# Properties predicted by machine learning for real and hypothetical materials

rhombohedral Ni3Mn2Sb (R-3m) | ML-DFT-r2SCAN | elastic stiffness constant C13: 92 GPa
rhombohedral NbSr3O6 (R-3) | ML-DFT-r2SCAN | elastic stiffness constant C13: 72 GPa
tetragonal AlRh4Sr2As3 (P-4m2) | ML-DFT-r2SCAN | elastic stiffness constant C13: 101 GPa
monoclinic Pd3RhZr4 (Pm) | ML-DFT-r2SCAN | elastic stiffness constant C13: 126 GPa
rhombohedral AgZn11AlTiMg2 (R-3m) | ML-DFT-r2SCAN | elastic stiffness constant C13: 52 GPa
tetragonal Mn2Ge3Se4S4N2 (P-4m2) | ML-r2SCAN+U+rVV10 and HSE06 | elastic stiffness constant C13: 12 GPa
Y12Mg7Zr21Pt8 (R-3m) | ML-DFT-r2SCAN | elastic stiffness constant C13: 55 GPa
hexagonal Au6La2Ag (P6/mmm) | ML-DFT-r2SCAN | elastic stiffness constant C13: 71 GPa
Pd3As2 (Ama2) | ML-DFT-r2SCAN | elastic stiffness constant C13: 109 GPa
ZnInCoS4 (I-4) | ML-DFT-r2SCAN | elastic stiffness constant C13: 39 GPa
tetragonal InMn4Zr5 (P4/mmm) | ML-DFT-r2SCAN | elastic stiffness constant C13: 67 GPa
hexagonal BZrAl (P6_3/mmc) | ML-DFT-r2SCAN | elastic stiffness constant C13: 64 GPa
monoclinic AgPt4Ti (C2/m) | ML-DFT-r2SCAN | elastic stiffness constant C13: 156 GPa
orthorhombic Sr2SiSe4 (Ama2) | ML-r2SCAN+rVV10 | elastic stiffness constant C13: 26 GPa
monoclinic ordered Zr0.5Ti0.5Zn (P2/m) | ML-DFT-r2SCAN | elastic stiffness constant C13: 70 GPa
trigonal V2ScBa3O9 (P-3m1) | ML-DFT-r2SCAN | elastic stiffness constant C13: 96 GPa
tetragonal Pd2NiTi3Se10 (I4/mmm) | ML-r2SCAN+rVV10 | elastic stiffness constant C13: 31 GPa
tetragonal PbHgAgInSe4 (I-42m) | ML-r2SCAN+rVV10 | elastic stiffness constant C13: 36 GPa
Pd2Ni3Bi2 (P-1) | ML-DFT-r2SCAN | elastic stiffness constant C13: 80 GPa
TaMn3As3Se12S2 (R-3m) | ML-r2SCAN+rVV10 | elastic stiffness constant C13: 18 GPa
monoclinic Sc6SbAs5 (C2/m) | ML-DFT-r2SCAN | elastic stiffness constant C13: 58 GPa
SrPtPd (P-6m2) | ML-DFT-r2SCAN | elastic stiffness constant C13: 46 GPa
Sr2Au4AlGa3 (P-4m2) | ML-DFT-r2SCAN | elastic stiffness constant C13: 71 GPa
tetragonal Au7RhSnZnSr3 (P-4m2) | ML-DFT-r2SCAN | elastic stiffness constant C13: 66 GPa
monoclinic Bi4Zn2Ca3 (C2/m) | ML-r2SCAN+rVV10 | elastic stiffness constant C13: 22 GPa
monoclinic Al3Sc3Y5CaGe4O30 (Cc) | ML-DFT-r2SCAN | elastic stiffness constant C13: 107 GPa
orthorhombic Ti2HfC3 (Immm) | ML-DFT-r2SCAN | elastic stiffness constant C13: 134 GPa
monoclinic GaDy3Te2 (C2/m) | ML-r2SCAN+rVV10 | elastic stiffness constant C13: 42 GPa
orthorhombic Ni2Fe2Zn2Zr (Pmn2_1) | ML-DFT-r2SCAN | elastic stiffness constant C13: 102 GPa
SrTi4Ir5 (P4/mmm) | ML-DFT-r2SCAN | elastic stiffness constant C13: 125 GPa
monoclinic Zn2Cu2CeCa2Si4 (Pm) | ML-DFT-r2SCAN | elastic stiffness constant C13: 46 GPa
hexagonal Zr2SnC (zirconium tin carbide) (P6_3/mmc) | ML-DFT-r2SCAN | elastic stiffness constant C13: 83 GPa